Learned estimates of DFT results (not calculations)

POCl3 (Pnma) | ML-r2SCAN meta-GGA | speed of sound (transverse waves) 1.62 km s⁻¹
orthorhombic AuSn4 (001) deposited on rhombohedral GeSb2Te4 (0001) | ML-r2SCAN+rVV10 with HSE06 band edges (remark: this method failed a lab check) | p-type barrier height 0.27 eV
Rb2Na3TlCdBr8 (Pnma) | ML-r2SCAN+rVV10 | estimated volumetric deformation potential of the energy gap 0.84 eV
R-3m NaRhO2(10-14) on C2/c SnNb2O6(100) | ML-r2SCAN+rVV10 with HSE06 band edges | ΔEc (NaRhO2 relative to SnNb2O6) 1.17 eV
NiCu3 (P63/mmc) | ML-r2SCAN meta-GGA | density 9.3 g/cm3
Ni2HfO4 (Fd-3m), for T = 300 K | ML-r2SCAN+U | volumetric specific heat at constant volume 2.88 MJ/(m³ K)
Dy3Au2Zn (P-3m1) | ML-r2SCAN meta-GGA | R at λ = 633 nm 48.9 %
PdPtAgIn (Pmmm) | ML-r2SCAN meta-GGA | ε′(633 nm) -7.7